ZnBPSe (Pm) by ML-r²SCAN+rVV10 → predicted band-gap energy 1.17 eV
Ba2YCsTe5 (P-1, No. 2) by ML-DFT (r2SCAN) → r2SCAN electronic dielectric constant 6.41
amorphous Hf46Ni38P16 oxide by ML-r²SCAN with HSE06's shift (remark: a learned potential made the glass; this method failed a lab check) → predicted Tauc bandgap E_g 5.04 eV
(100)-oriented Rb2V5Co2Pd3C2 surface (I4/mmm, No. 139) by an ML model of the study of adsorption in HSE06+D4 (starting from r²SCAN's structures) → ΔE_ads of H (HSE06-D4) -0.70 eV
I-43d Bi4Si3O12(110) on P3221 SiO2(10-10), fit 3 by ML-r²SCAN+rVV10 with HSE06 band edges → E_v(Bi4Si3O12) - E_v(SiO2) 1.55 eV
a-As15Se47S38 by ML-r²SCAN+rVV10 (remark: a learned potential made the glass) → ΔE_form 0.06 eV/atom
GeAsP (Pbam, No. 55) by ML-r²SCAN+rVV10 → predicted band-gap energy 1.09 eV
(33-1)-oriented HgCd2Te3 surface (Cc, No. 9) by ML-DFT (r2SCAN) → surface energy per unit area 0.23 J/m^2